Approximate values from a learned model for materials that may not exist:

[ML-r²SCAN shifted to the HSE06 gap] La4SiNi2GeO12 [P43212]: n at 589 nm = 2.02
[ML-DFT (r2SCAN)] Co₈RhTe₈ [Fm3̄m]: vibrational contribution to the free energy at 50 K = 29.3 meV atom⁻¹
[ML-DFT (r2SCAN)] Ce₃Si₂ [P4/mbm]: incompressibility K = 56 GPa
[ML-DFT (r2SCAN)] La₂RhIn₃ [Pmm2]: Poisson's ratio ν = 0.324
[ML-DFT (r2SCAN)] Zr₂P [Cmmm]: θ_Debye = 422 K
[ML-DFT (r2SCAN)] Sc₄Fe₂Sn₅ [P2/m]: current spin polarisation P = 22 %
[ML-r²SCAN+U] NaCrHf₂F₁₁ [P1̄]: estimated smallest valence-to-conduction band separation at the same k-point = 2.31 eV
[ML-DFT (r2SCAN)] MgMn₃S₄ [I4̄2m]: maximum longitudinal piezoelectric strain coefficient = 4.7 pC/N
[ML-DFT (r2SCAN)] TbMnSi [P4/nmm]: energy of the lowest-lying plasmon = 15.7 eV
[ML-DFT (r2SCAN)] LaY₄ZnIn₄Ni₁₀ [C2/m]: elastic stiffness constant C66 = 43.0 GPa
[ML-DFT (r2SCAN)] Cs₂Al₂O(PO₄)₂ [P1̄], 300 K: heat-capacity-weighted anharmonic phonon linewidth as a percentage of frequency = 5.02
[ML-r²SCAN+rVV10 with HSE06 band edges] AgInTeSe [Cc], vanadium replacing Te, at the defect's most favorable μ limit (remark: further charges may be stable): defect formation energy at the valence band maximum (q = 0) = 2.24 eV
[ML-DFT (r2SCAN)] HgBrF [P21/m]: band gap Eg neglecting spin-orbit coupling (r2SCAN) = 1.44 eV
[ML-DFT (r2SCAN)] Zn₂BiN [R3̄m], neutral N vacancy: change in total supercell magnetisation on introducing a vacancy = -0.004 μB
[ML-DFT (r2SCAN)] YMgRh [I4/mmm]: DOS(EF) = 0.435 per eV per atom
[ML-r²SCAN+rVV10] Fr2TlGaBr6 [Fm-3m]: estimated smallest valence-to-conduction band separation at the same k-point = 2.25 eV